Properties predicted by machine learning for materials that may not exist (not first-principles results).

ML-r2SCAN with HSE06 band edges predicts that the Bi(i) defect in monoclinic KBiS2 (C2/m) (in the growth regime where the defect forms most readily) (remark: further charges may be stable) has a formation energy (EF = Eg/2) of 1.40 eV.
ML-DD-r2SCANH predicts that orthorhombic Mg3P2O8 (Cmce) has an estimated bandgap of 9.63 eV.
ML-r2SCAN with HSE06 band edges gives a Ti2N/Si (001) Schottky contact (remark: this method failed a lab check) an electron Schottky barrier of 0.42 eV.
ML-DFT-HSE06 predicts that tetragonal ZnBeTe2(0 0 1) (P-4m2) (from the bulk band edges) has an E_vac − E_VBM of 5.15 eV.
ML-r2SCAN with hybrid band edges gives a-Sc0.7Ga0.3O1.5 on top of monolayer WSe2 (remark: a learned potential made the glass; this method failed a lab check) a band offset CBM(Sc0.7Ga0.3O1.5) − CBM(WSe2) of 1.49 eV.
ML-r2SCAN with HSE06 band edges predicts that the Va(F) defect in rhombohedral YOF (R-3m) (remark: further charges may be stable) has a (+1/0) thermodynamic transition level above the valence band edge of 5.20 eV.
ML-DFT-r2SCAN gives NaBaGaS3 (Pnma) an estimated bandgap of 2.81 eV.
ML-r2SCAN+rVV10 gives amorphous Sc–N–H (76 at.% Sc, 15 at.% N and 9 at.% H, density 2.849 g/cm³) (remark: a learned potential made the glass) a modulus of elasticity of 112 GPa.
ML-r2SCAN+rVV10 gives amorphous Ge–Sb–Te (35 at.% Ge, 12 at.% Sb and 53 at.% Te) (remark: a learned potential made the glass) a modulus of elasticity of 25.9 GPa.
ML-DFT-r2SCAN predicts that a stack with Ag oxide between amorphous SiO2 and amorphous HfO2 at a coverage of 10.9×10¹⁴ cations/cm² (remark: a learned potential made the glass; this method failed a lab check; the HfO2 is largely crystalline) has a ΔVt of -0.945 V.
ML-DFT-r2SCAN predicts that TiCu in contact with a-ZrO2 (remark: a learned potential made the glass) has an unrelaxed W_sep of 3.67 J m⁻².
ML-DFT-r2SCAN predicts that Zr in Ir at 550 K has a Gibbs energy of GB segregation of -0.78 eV.